- TeRbKAuPb3Sn (Pc): ML-r2SCAN+rVV10 bulk modulus 27.3 GPa
- CuNi2Sr (R-3m): ML-r2SCAN+rVV10 bulk modulus 83 GPa